Output of a DFT surrogate for possibly hypothetical materials:

The (111) surface of Ag3As2Se4 (C2/c) was studied in ML-DFT-r2SCAN, where its WF equals 5.09 eV. The (0001) surface of Ge4As3 (R-3m) was studied in ML-r²SCAN+rVV10, where its WF equals 4.83 eV.